# ML estimates for possibly hypothetical materials

Q: What does ML-r2SCAN on a learned potential's paths give for interstitial Ca (Ca_i) diffusion in Al3Ca3PSi2O14 [P321, #150] (ion charge: 2, path: the easiest)?
A: The migration barrier is 0.7 eV.

Task: estimate the ML-HSE06 + spin-orbit coupling result for the GaAsP (18.75% P)/InGaP (25% In) interface, coherently strained to (001)-oriented AlP (remark: this method failed a lab check).
Answer: electron barrier from the first layer into the second 0.0 eV

Q: What does ML-r2SCAN+rVV10 with HSE06 band edges give for monoclinic CuAl(001)/hexagonal CdS(11-20), lattice match 3 (remark: this method failed a lab check)?
A: The electron barrier is 0.2 eV.

Q: What does ML-HSE06 give for In vacancy in InGaSe3 [Cc] (remark: further charges may be stable)?
A: The transition level above valence band (+1/0) is 0.4 eV.

Task: estimate the ML-r2SCAN with HSE06's shift result for amorphous Zr74Ti20Ta6 oxide (remark: a learned potential made the glass; this method failed a lab check).
Answer: estimated Tauc gap 4.4 eV

Q: What does ML-HSE06 + spin-orbit coupling give for In0.125Ga0.875As/In0.125Ga0.875P on InP(001) (remark: this method failed a lab check)?
A: The electron barrier from the first layer into the second is 0.3 eV.

Task: estimate the ML-r2SCAN result for a (112)-oriented surface of CuAl4Si [P4/mcc, #124].
Answer: surface energy 1.0 J/m2

Q: What does ML-r2SCAN+rVV10 give for cubic K2PtCl6(110) deposited on monoclinic MgMoO4(010) (remark: this method failed a lab check)?
A: The work of separation is 0.3 J/m².

Task: estimate the ML-r2SCAN result for ZnAs2Si [I-42d, #122] (temperature: 300).
Answer: mean lattice thermal conductivity with one isotope of each element at 300 K by the Boltzmann equation in r2SCAN 24 W/(m K)

Q: What does ML-r2SCAN give for GaAu2Y6 [Immm, #71]?
A: The estimated band gap is 0.0 eV.

Q: What does ML-r2SCAN give for melt-quenched amorphous Si31.6Ta3.5O50.6N14.3 (remark: a learned potential made the glass)?
A: The formation energy is -2.4 eV/atom.

Task: estimate the ML-r2SCAN+rVV10 with HSE06 band edges result for the monoclinic LaTaO4(001)/tetragonal Ga2Te5(101) heterojunction, lattice match 2.
Answer: valence offset (film less substrate) -2.7 eV

Task: estimate the ML-r2SCAN result for Zn8AgLa3 [Cm, #8].
Answer: energy of formation -0.3 eV/atom

Q: What does ML-r2SCAN give for Al3CuPN5 [P2_1, #4]?
A: The electronic permittivity by r2SCAN is 4.9.

Task: estimate the ML-r2SCAN result for the dilute limit of P doping in Ag [Fm-3m, #225].
Answer: heat of solution from its element 0.8 eV

Task: estimate the ML-r2SCAN+rVV10 result for Ba4TeSe2S [P2/c, #13].
Answer: mean electron mass 0.4 m_e

Task: estimate the ML-r2SCAN result for a (110)-oriented surface of Na3YC3O9 [P4_122, #91] (from the bulk band edges).
Answer: ionization energy 6.2 eV

Task: estimate the ML-r2SCAN result for Si and Ir on each other's sites in V2IrSi [Fm-3m] (charge: 0).
Answer: energy to exchange two nearby atoms 1.0 eV

Q: What does ML-r2SCAN give for a (111)-oriented surface of Pd6ZrLa [P4/mmm, #123]?
A: The surface energy is 1.6 J/m2.

Q: What does an ML model of a dielectric-dependent hybrid + spin-orbit coupling give for the β-(In0.25Ga0.75)2O3/β-Ga2O3 interface, coherently strained to (−201)-oriented β-Al0.75Ga1.25O3 (remark: this method failed a lab check)?
A: The hole barrier from the first layer into the second is 0.4 eV.

Q: What does ML-r2SCAN with hybrid band edges give for an amorphous AlBN2/4H-SiC stack (remark: a learned potential made the glass; this method failed a lab check)?
A: The electron barrier is 1.1 eV.

Q: What does ML-r2SCAN+rVV10 with HSE06 band edges give for fcc Al(110)/monoclinic ScAl3N4(010) [wurtzite (11-20)] (remark: this method failed a lab check)?
A: The electron barrier is 1.9 eV.

Task: estimate the ML-r2SCAN result for the dilute limit of Sn doping in Al [P6_3/mmc, #194].
Answer: heat of solution from its element 1.1 eV

Q: What does ML-r2SCAN with HSE06 band edges give for Li at the Mg position (Li_Mg) in Mg3SrSiN4 [I4_1/a, #88] (at the chemical potential limit most favorable to the defect) (remark: further charges may be stable)?
A: The formation energy with Fermi level in mid gap is 0.3 eV.